Estimated by a model fitted to DFT

{"compound": "Zr₅Al₃C(0001) [P6₃/mcm]/CuI(101̄0) [P6₃mc]", "method": "surrogate r2SCAN+rVV10", "remark": "this method failed a lab check: work of separation", "work of separation (WoS) [J/m^2]": 1.76}
{"compound": "Mo₂B(001) [I4/mcm]/ZnS(110) [F4̄3m]", "method": "surrogate r2SCAN+rVV10", "remark": "this method failed a lab check: work of separation", "work of separation (WoS) [J/m^2]": 2.58}